Estimates for ideal, clean interfaces

{"compound": "Y2Ge2O7(001) grown on AcOBr(001)", "method": "estimated r²SCAN+rVV10", "work of separation [J/m²]": 0.53}
{"compound": "MgGa2O4(001) (spinel structure) covered by CuZn(110)", "method": "estimated r²SCAN+rVV10", "remark": "this method failed a lab check: a work of adhesion's change between two substrates", "work of separation [J/m²]": 0.65}
{"compound": "Fd-3m MgAl2O4(110) on I-42d ZnSnP2(110)", "method": "estimated r²SCAN+rVV10", "work of separation [J/m²]": 1.03}
{"compound": "Ce(111) on Mo-ended MoB2(0001) (rhombohedral MoB2 structure)", "method": "estimated r²SCAN+rVV10", "remark": "this method has passed no lab check, and failed one on pairs that react", "work of separation [J/m²]": 3.36}
{"compound": "NbGa3(001) grown on Sr(0001)", "method": "estimated r²SCAN+rVV10", "work of separation [J/m²]": 1.9}
{"compound": "Zr3Ge(100) grown on Cu3NbSe4(100)", "method": "estimated r²SCAN+rVV10", "remark": "this method failed a lab check: work of separation", "work of separation [J/m²]": 2.06}
{"compound": "Li3As(10-10) grown on Dy2O2Te(101)", "method": "estimated r²SCAN+rVV10", "work of separation [J/m²]": 0.8}
{"compound": "TaSi2(0001) grown on PaN(111)", "method": "estimated r²SCAN+rVV10", "work of separation [J/m²]": 3.89}
{"compound": "ScPt3(110) grown on Fe2B(101)", "method": "estimated r²SCAN+rVV10", "work of separation [J/m²]": 4.11}
{"compound": "Ag2O3(010) grown on ZnGeN2(010)", "method": "estimated r²SCAN+rVV10", "work of separation [J/m²]": 2.43}
{"compound": "TaN-terminated Ta2N(10−11) (ε-Fe2N structure) covered by Tl(0001)", "method": "estimated r²SCAN+rVV10", "remark": "this method has passed no lab check, and failed one on pairs that react", "work of separation [J/m²]": 1.43}
{"compound": "HfO2(110) (polar orthorhombic hafnia structure) covered by Zn(0001)", "method": "estimated r²SCAN+rVV10", "remark": "this method failed a lab check: a work of adhesion's change between two substrates", "work of separation [J/m²]": 1.04}
{"compound": "Nb2C(201) grown on CoB(001)", "method": "estimated r²SCAN+rVV10", "work of separation [J/m²]": 4.78}
{"compound": "I41/amd Mg2NF(001) on Fd-3m ZnGa2O4(100)", "method": "estimated r²SCAN+rVV10", "work of separation [J/m²]": 1.8}
{"compound": "Ti(10-11) grown on Nb6C5(021)", "method": "estimated r²SCAN+rVV10", "work of separation [J/m²]": 5.27}
{"compound": "cubic ZnS(100) grown on TlAgTe(100)", "method": "estimated r²SCAN+rVV10", "work of separation [J/m²]": 0.69}